{"formula": "CdCoIn", "sg": "P2_1/c", "case": "(011) facet", "xc": "ML-RPBE", "oxygen adsorption energy calculated with the RPBE functional [eV]": 0.40}
{"formula": "amorphous Sn69Al17Zn14 oxide", "xc": "ML-r2SCAN meta-GGA", "remark": "a learned potential made the glass", "ε_s": 13.8}
{"formula": "BO3Rh", "sg": "R-3c", "case": "interstitial Zn", "xc": "an ML model of the study of a defect (r2SCAN, against HSE06's band edges)", "remark": "further charges may be stable", "defect formation energy for a midgap Fermi level, minimized over the allowed atomic chemical potentials [eV]": 4.77}
{"formula": "CdMg3Mn2O34V12", "sg": "C222", "xc": "ML-r2SCAN+U", "formation energy per atom [eV/atom]": -2.42}
{"formula": "Al3Ir", "sg": "Pnma", "xc": "ML-r2SCAN, quasi-harmonic to first order", "r²SCAN orientation-averaged coefficient of linear thermal expansion at 300 K [×10⁻⁶ K⁻¹]": 9.0}
{"formula": "SrMgAg2", "sg": "Pna21", "case": "(120) surface", "xc": "ML-r2SCAN meta-GGA", "E_vac − E_F [eV]": 3.05}
{"formula": "O7Ru2Sb2Sr", "sg": "R32", "case": "calculated at 300 K", "xc": "ML-r2SCAN meta-GGA", "phonon thermal conductivity of the isotopically pure crystal [W/m-K]": 3.3}
{"formula": "Co2Ga2Sr", "sg": "I4/mmm", "case": "(103) facet", "xc": "ML-r2SCAN meta-GGA", "surface energy γ [J/m2]": 1.01}
{"formula": "Pmc21 AlInN2(100) [wurtzite (11-20)] on I-42m Cu2CdSnTe4(001)", "xc": "ML-r2SCAN+rVV10 with HSE06 band edges", "valence-band offset (AlInN2 minus Cu2CdSnTe4) [eV]": -1.03}
{"formula": "HfVZn2", "sg": "Fm-3m", "case": "(110) facet", "xc": "ML-r2SCAN meta-GGA", "E_vac − E_F [eV]": 4.30}
{"formula": "Co3Mg", "sg": "Pmmn", "case": "(102) surface", "xc": "ML-r2SCAN meta-GGA", "E_vac − E_F [eV]": 3.95}
{"formula": "Gd2O4Sr", "sg": "Pnma", "case": "(100) facet", "xc": "ML-r2SCAN meta-GGA", "ionisation energy [eV]": 3.77}